Estimates from a network trained on simulations for real and hypothetical materials (not calculations):

Task: estimate the ML-r2SCAN result for ScVAs (space group Pnma, orthorhombic).
Answer: incompressibility 118 GPa